V₃S₄ (space group P6₃/m, hexagonal) by ML-r2SCAN+rVV10 → shear modulus 49 GPa
Y dissolved in Ni at 800 K by ML-DFT-r2SCAN → intergranular segregation free energy -1.7 eV
a-Si₀.₅₁Ca₀.₄₉O₀.₆N₀.₆ by ML-r2SCAN+rVV10 (remark: a learned potential made the glass) → mass density 2.9 g/cm³
a-HfO₂–Al₂O₃–MgO (80.4 mol% HfO₂, 11.7 mol% Al₂O₃, 7.8 mol% MgO) by ML-r2SCAN+rVV10 (remark: a learned potential made the glass) → E 152 GPa
FeAs(0001) slab (space group P6₃/mmc, hexagonal) by ML-r2SCAN+rVV10 → WF 4.9 eV
amorphous In0.6Si0.4S1.46N0.16 on 4H-SiC by ML-r2SCAN with hybrid band edges (remark: a learned potential made the glass; this method failed a lab check) → conduction band offset (In₀.₆Si₀.₄S₁.₄₆N₀.₁₆ minus 4H-SiC) 0.1 eV
largely disordered IrTi on amorphous Al2O3 by ML-DFT-r2SCAN (remark: a learned potential made the glass; this method failed a lab check) → effective work function of the metal on the dielectric 4.1 eV
junction between Ba₀.₅Sr₀.₅TiO₃ and KNbO₃, (001) orientation, at the in-plane lattice constant of LaAl₀.₂₅Sc₀.₇₅O₃ by an ML model of a dielectric-dependent hybrid+SOC (remark: this method failed a lab check) → electron barrier from Ba₀.₅Sr₀.₅TiO₃ into KNbO₃ -0.5 eV